Q: What does ML-r2SCAN+rVV10 give for the cubic NaCl(100)/tetragonal In(101) interface (remark: this method failed a lab check)?
A: The work of separation W_sep is 0.32 J m⁻².

Q: What does ML-r2SCAN meta-GGA give for a Va_Zr^× center in orthorhombic Zr2RhB6 (zirconium rhodium boride) (Pbam, no. 55) (Zr-rich regime)?
A: The E_form is 3.84 eV.

Task: estimate the ML-r2SCAN+rVV10 with HSE06 band edges result for 1L MoTe2 in contact with Ni(111) (remark: this method failed a lab check).
Answer: electron barrier height 0.71 eV

Task: estimate the ML-r2SCAN and r2SCAN+rVV10 result for triclinic Ba3SrMn4Bi2As2O2 (P-1, no. 2).
Answer: static dielectric constant 17.6